ML-DFT (r2SCAN) gives AlGaAs2 (110) contacted by Sr5Ge3 a specific interfacial energy of -0.35 J/m².

ML-DFT (r2SCAN) predicts that AuCu on GaN(000-1) has a specific interfacial energy of 1.39 J/m².

ML-DFT (r2SCAN) gives Si (001) contacted by CrSi, with Zn segregated at the interface a specific interfacial energy of 1.59 J/m².

ML-DFT (r2SCAN) predicts that diamond (110) contacted by WP2 has a specific interfacial energy of 4.34 J/m².

ML-DFT (r2SCAN) gives SiGe (001) contacted by Zr2Rh a specific interfacial energy of -0.51 J/m².

ML-DFT (r2SCAN) gives AlN (0001) contacted by Sc3In a specific interfacial energy of 0.50 J/m².

ML-DFT (r2SCAN) gives TaB2 on ZnTe(001) a specific interfacial energy of 1.37 J/m².

ML-DFT (r2SCAN) predicts that 3C-SiC (001) contacted by CaBi2 has a specific interfacial energy of 1.48 J/m².

ML-DFT (r2SCAN) gives Zr5Si3 on H-terminated diamond(001) a specific interfacial energy of 2.10 J/m².

ML-DFT (r2SCAN) predicts that 4H-SiC (000-1) contacted by Ti2Ga3 has a specific interfacial energy of 1.64 J/m².

ML-DFT (r2SCAN) gives O-terminated diamond (001) contacted by RhAs a specific interfacial energy of -0.78 J/m².

ML-DFT (r2SCAN) predicts that Mn5Si3 on N-terminated diamond(001) has a specific interfacial energy of 4.11 J/m².

ML-DFT (r2SCAN) gives GaP (001) contacted by ScSe a specific interfacial energy of 0.12 J/m².

ML-DFT (r2SCAN) gives AlGaN2 (0001) contacted by TaRu a specific interfacial energy of 1.09 J/m².

ML-DFT (r2SCAN) gives F-terminated diamond (110) contacted by ErZn12 a specific interfacial energy of -3.87 J/m².

ML-DFT (r2SCAN) predicts that HfC on In2AsP(110) has a specific interfacial energy of 0.70 J/m².

ML-DFT (r2SCAN) gives Ge (111) contacted by Y2C a specific interfacial energy of -1.01 J/m².

ML-DFT (r2SCAN) gives AlGaN2 (000-1) contacted by Ni a specific interfacial energy of 2.13 J/m².

ML-DFT (r2SCAN) gives InAs (001) contacted by TiP a specific interfacial energy of 1.12 J/m².

ML-DFT (r2SCAN) predicts that InGaAs2 (001) contacted by AuPb2 has a specific interfacial energy of 0.57 J/m².

ML-DFT (r2SCAN) gives GaAs (001) contacted by WB2 a specific interfacial energy of 1.88 J/m².

ML-DFT (r2SCAN) predicts that WSi2 on F-terminated diamond(001) has a specific interfacial energy of -1.84 J/m².

ML-DFT (r2SCAN) gives diamond (111) contacted by Ti2Pd a specific interfacial energy of 2.29 J/m².

ML-DFT (r2SCAN) predicts that GaP (110) contacted by TiRu has a specific interfacial energy of 0.98 J/m².